Rough figures, taken from calculations and perturbed at random.

Approximate r²SCAN | Ir Σ3(111) with B_i at GB site 1 | mean segregation energy ΔE_seg per point defect | about -0.6 eV
With exchange and correlation described by approximate LDA (VASP, on a learned potential's structure), the mean segregation energy ΔE_seg per point defect for a Mo Σ3(111) grain boundary with a vacancy at the loose site is about -3.16 eV.
Turning to a Σ5(310) grain boundary in W with B in hole 1, the approximate r2SCAN (Ansatz, on a learned potential's structure, coarse mesh) mean segregation energy ΔE_seg per point defect amounts to about -4.3 eV.
Approximate r²SCAN puts the mean segregation energy ΔE_seg per point defect for a (10-15) grain boundary in ruthenium with carbon occupying interstice 2, carbon replacing the host atom at the spacious site and sulfur replacing that at the compressed site at -1.12 eV.
For reference, the approximate LDA (VASP, on a learned potential's structure, mesh ang: 32) mean segregation energy ΔE_seg per point defect for the S-decorated Σ11(113) boundary in Rh (interstitial position 1) is -0.8 eV.
